ML estimates for possibly hypothetical materials (not simulated directly):

With ML-r²SCAN, we obtain for the (11-20) surface of YPdNi (space group P-62m) a surface energy of 1.45 J/m2.
With ML-r²SCAN+rVV10, we obtain for glassy La–Si–Ca–O–N (17.1 at.% La, 16.7 at.% Si, 5.1 at.% Ca, 55 at.% O and 6.1 at.% N) (remark: a learned potential made the glass) a density of 4.61 g/cm³.